Approximate values from a learned model for materials that may not exist (not first-principles results):

ML-r2SCAN meta-GGA run on Zr6Sn2BiIr18Pt9 in No. 160 finished: shear modulus G = 119 GPa
ML-r2SCAN meta-GGA run on CaAc2O4 in No. 12 (remark: without LO-TO splitting) finished: highest phonon wavenumber at q = 0 (without LO–TO splitting) = 547 1/cm
ML-r2SCAN+rVV10 with HSE06 band edges run on rhombohedral HgIn(11-20) on orthorhombic SrCaGe(100) (remark: this method failed a lab check) finished: Schottky barrier Φn = 0.47 eV
ML-r2SCAN+rVV10 with HSE06 band edges run on bcc Cs(110) on tetragonal ZnGa2S4(100) (remark: this method failed a lab check) finished: Schottky barrier Φn = 0.75 eV
ML-r2SCAN meta-GGA run on Zr in No. 194, Zn in dilute solid solution finished: heat of solution with respect to the pure elemental solute = -0.14 eV
ML-r2SCAN+rVV10 run on Si15.8B14.7Al6.3O63.2 glass (remark: a learned potential made the glass) finished: formation energy = -2.82 eV atom⁻¹
ML-r2SCAN meta-GGA run on Ti3Nb5Fe4 in No. 71, Ti_Fe–Fe_Ti double antisite, charge: 0 finished: formation energy of a close antisite pair = 0.17 eV
ML-r2SCAN+rVV10 run on Bi in No. 166, Zr in dilute solid solution finished: heat of solution with respect to the pure elemental solute = 0.82 eV
ML-r2SCAN with HSE06 band edges run on ordered In0.75Ga0.25P in No. 215, phosphorus monovacancy, in the growth that favours it most (remark: further charges may be stable) finished: formation energy with the Fermi level at midgap = 1.99 eV
ML-r2SCAN+rVV10 run on K2Rb4SiGe2Te10Se5 in No. 140, (110)-oriented surface, from the bulk band edges finished: VBM depth below vacuum = 4.04 eV
ML-r2SCAN meta-GGA run on Zn4SiC2 in No. 194, (11-24)-oriented surface finished: work function Φ = 4.28 eV
ML-HSE06 hybrid DFT run on PbReO4F in No. 2, (111)-oriented surface, from the bulk band edges finished: VBM depth below vacuum = 7.90 eV
ML-r2SCAN meta-GGA run on Ni3Bi on amorphous ZrO2 (remark: a learned potential made the glass; this method failed a lab check) finished: effective workfunction Φ_eff = 4.24 eV
ML-r2SCAN meta-GGA run on Mg8Zn7Te7Se8 in No. 160 finished: average lattice thermal conductivity κL at 300 K without isotope scattering (Boltzmann transport equation, r2SCAN) = 8.5 W/m·K
ML-r2SCAN, quasi-harmonic to first order run on Cs4NiPtAs4 in No. 6 finished: direction-averaged linear expansion coefficient αL(300 K) computed with the r2SCAN functional = 23.2 ppm/°C
ML-DD-RSH-CAM run on GaS in No. 187, arsenic substituting for sulfur (remark: further charges may be stable) finished: (0/1−) acceptor level above the valence band = 0.78 eV